Throughout this document, values are a machine-learned model's estimates of what the named functional would produce, not calculations or measurements. Some random noise has been added.

For the relaxed work of adhesion for Fe (110) deposited over a sheet density of 1.3e15 Ti atoms per cm² on Pt-terminated PtCoO2 (0001) (remark: not checked against measurements), the estimated DFT-r2SCAN value is 5.81 J/m^2.
If estimated DFT-r2SCAN is used for a layer of Ag (111) on a substrate of ZrN (001) with 7.6 atoms of C per square nanometre sandwiched between them (remark: not checked against measurements), the resulting relaxed interfacial work of separation is 0.84 J/m^2.
Within the estimated r2SCAN+rVV10 approximation, the relaxed work of adhesion for the Cd (0001)/TiO2-terminated BaTiO3 (001) stack with an amount of C equivalent to 0.17 ML between the layers (remark: this method failed a lab check: a work of adhesion's change between two substrates) takes the value 0.7 J/m^2.
Q: What is the estimated r2SCAN+rVV10 interfacial work of separation (both surfaces relaxed, impurity retained by the one that binds it more strongly) for Pt (111) on baddeleyite-structured ZrO2 (001) with Cl at a coverage of 0.20 ML where the two meet (remark: this method failed a lab check: a work of adhesion's change between two substrates)? A: about 0.5 J/m^2.
Note that the estimated DFT-r2SCAN work of separation after relaxation for La (111) bonded to PdSi (011) with O at 11.1 atoms per nm² in between (remark: not checked against measurements) is 1.70 J/m^2.
If estimated r2SCAN+rVV10 is used for the Ru (0001)/BaSO4 (100) boundary decorated with H at an areal density of 7.1 nm^-2 (remark: this method failed a lab check: a work of adhesion's change between two substrates), the resulting impurity-modified work of separation is 0.3 J/m^2.
The estimated r2SCAN+rVV10 functional places the relaxed separation work (lower of the values for leaving the impurity on the film or on the substrate) for Cu (111) bonded to Cu2O (111) with 2/3 ML of H in between (remark: this method failed a lab check: a work of adhesion's change between two substrates) at 1.19 J/m^2.
Next is an interface holding Si at a coverage of 0.67 ML between Ir (001) and Pd2Si (10-11) (remark: not checked against measurements), where estimated DFT-r2SCAN puts the relaxed separation energy per unit area at 2.0 J/m^2.
We consider the Pd (001)/SnO2 (101) boundary decorated with B at a coverage of 2/3 ML (remark: this method failed a lab check: a work of adhesion's change between two substrates), for which the estimated r2SCAN+rVV10 work of separation (relaxed separated slabs minus the joined interface, per unit area, with the impurity on its preferred side) is 2.12 J/m^2.
According to estimated DFT-r2SCAN, the impurity-modified work of separation for Cr (110) in contact with NaF (001) across an interface containing 3.2e14 atoms/cm² of Cl (remark: not checked against measurements) equals 0.16 J/m^2.
At the estimated r2SCAN+rVV10 level, the relaxed film-substrate work of separation for the W (110)-on-Pd2Si (10-11) interface carrying a sheet density of 1.2e15 H atoms per cm² (remark: this method has passed no lab check, and failed one on pairs that react) is about 1.8 J/m^2.
For reference, the estimated r2SCAN+rVV10 work of separation for Al (001) deposited over 3.9 B atoms per square nanometre on HfSi2 (111) (remark: this method has passed no lab check, and failed one on pairs that react) is 2.1 J/m^2.
The estimated DFT-r2SCAN functional places the relaxed work of separation (impurity left on the energetically preferred surface) for NiAl (110) deposited over 0.19 ML of S on LaScO3 (100) (remark: not checked against measurements) at 1.2 J/m^2.
The estimated r2SCAN+rVV10 prediction for the interfacial work of separation (both surfaces relaxed, impurity retained by the one that binds it more strongly) of the RuAl (110)/TaB (111) interface after the addition of 0.50 ML of N (remark: this method has passed no lab check, and failed one on pairs that react) is 3.0 J/m^2.
The estimated r2SCAN+rVV10 result for the relaxed separation energy per unit area of In (101) deposited over 2.9e14 N atoms per square centimetre on NiSi2 (110) (remark: this method has passed no lab check, and failed one on pairs that react) is 1.4 J/m^2.
Estimated r2SCAN+rVV10 predicts the interfacial work of separation (both surfaces relaxed, impurity retained by the one that binds it more strongly) for the Ca (111)/C-terminated WC (0001) junction incorporating a sheet density of 9.5e14 B atoms per cm² (remark: this method has passed no lab check, and failed one on pairs that react) to be 2.57 J/m^2.
With estimated r2SCAN+rVV10, the impurity-modified work of separation for the Pt (111)/tetragonal zirconia-structured ZrO2 (001) interface with S at a coverage of 2/3 ML (remark: this method failed a lab check: a work of adhesion's change between two substrates) is about 0.39 J/m^2.
